Surrogate-model predictions

We ran surrogate r2SCAN on the -1 state of vacancy-mediated Co_C (V_C partner) in SiC (P63mc) (4H) and found that its energy barrier for diffusion (excluding formation) is 3.94 eV.

When the -2 state of Mn substituting Mg and migrating via a Mg vacancy in rock-salt MgO is calculated with ML-estimated HSE06, the energy barrier for diffusion (excluding formation) is 1.93 eV.

We ran ML-predicted r2SCAN on Mo(i) with charge +1 in zinc-blende BAs and found that its long-range migration barrier is 2.36 eV.

When the +2 state of interstitially diffusing Sn in rhombohedral LaAlO3 is calculated with ML-r2SCAN, the migration enthalpy is 1.47 eV.

When migration of interstitial Ni in C (Fd-3m) (diamond-cubic, charge +1) is calculated with ML-estimated r2SCAN, the long-range migration barrier is 0.87 eV.

When the -4 state of Ca(Sc) diffusing via V(Sc) in Sc2O3 (bixbyite) is calculated with ML-estimated HSE06, the activation energy for migration is 2.58 eV.

When N_Te–V_Te pair [+2] in CdTe (F-43m) (zinc-blende) is calculated with estimated r2SCAN, the kinetic barrier to long-range diffusion is 1.42 eV.

We ran ML-estimated HSE06 on I_O bound to a nearest-neighbour O vacancy in charge state +3 in La2O3 (hexagonal) and found that its migration barrier is 1.99 eV.

We ran surrogate HSE06 on the Mo interstitial with charge +1 in ZnTe (F-43m) (zinc-blende) and found that its migration energy is 1.1 eV.

When the Cu_Ga–V_Ga complex [-5] in GaP (F-43m) (zinc-blende) is calculated with ML-estimated r2SCAN, the diffusion barrier is 1.94 eV.

When antimony migration by the interstitial mechanism in AlAs (F-43m) (zinc-blende, charge 0) is calculated with ML-predicted HSE06, the hopping barrier for long-range diffusion is 0.94 eV.

We ran surrogate HSE06 on Br atom at an interstitial site, q = +3 in HfO2 (Pca21) (polar orthorhombic) and found that its migration barrier is 1.73 eV.

When the 0 state of Be_int in BN (P63/mmc) (hexagonal) is calculated with ML-estimated HSE06, the energy barrier for diffusion (excluding formation) is 0.27 eV.

When S interstitial [0] in litharge-type SnO is calculated with surrogate r2SCAN, the activation energy for migration is 0.84 eV.

We ran surrogate r2SCAN on interstitial Co atoms in charge state 0 in α-Al2O3 and found that its migration enthalpy is 1.6 eV.

When mobile interstitial Ni [0] in wurtzite ZnO is calculated with ML-estimated r2SCAN, the diffusion barrier is 0.75 eV.

We ran ML-predicted HSE06 on the -1 state of P_int in WS2 (bulk 2H) and found that its migration barrier is 1.03 eV.

We ran ML-estimated r2SCAN on Ag_int [+2] in tetragonal ZrO2 and found that its migration barrier is 1.96 eV.

When migration of interstitial antimony in CaF2 (Fm-3m) (fluorite-type, charge +3) is calculated with ML-predicted r2SCAN, the migration enthalpy is 1.96 eV.

When Sb migration by the interstitial mechanism in TiO2 (I41/amd) (anatase, charge +3) is calculated with estimated HSE06, the migration barrier is 1.54 eV.

When migration of interstitial Bi in HfSiO4 (I41/amd) (zircon-type, charge +5) is calculated with ML-predicted HSE06, the activation energy for migration is 2.02 eV.

When Hf_Be + V_Be complex, q = 0 in BeO (P63mc) (wurtzite) is calculated with surrogate HSE06, the migration barrier is 2.38 eV.

When the -3 state of La on Ga moving with a neighbouring V_Ga in β-Ga2O3 is calculated with ML-predicted HSE06, the migration energy is 2.25 eV.

When the Na_Ge–V_Ge complex, q = +1 in Ge (Fd-3m) (diamond-cubic) is calculated with surrogate r2SCAN, the long-range migration barrier is 1.55 eV.